Predictions of a model fitted to DFT (not first-principles results).

| Crystal | Symmetry | Functional | Remark | Result |
|---|---|---|---|---|
| Gd$_{2}$ZrO$_{5}$ | No. 62 | ML-r2SCAN+U | without LO-TO splitting | ω$_{max}$(Γ) 715 cm^-1 |
| crystalline Cr$_{3}$W/a-HfSiO$_{4}$ interface, with 7 O/nm² at the interface | - | ML-r2SCAN | a learned potential made the glass | unrelaxed work of separation 1.18 J/m^2 |
| TaRu in contact with 3C-SiC(110) | - | ML-r2SCAN with HSE06 band edges | this method failed a lab check | barrier height Φ$_{Bn}$ 0.61 eV |
| bilayer AgBiP$_{2}$Se$_{6}$ | - | ML-r2SCAN+rVV10 | this method failed a lab check | work of separation W$_{sep}$ 0.262 J/m^2 |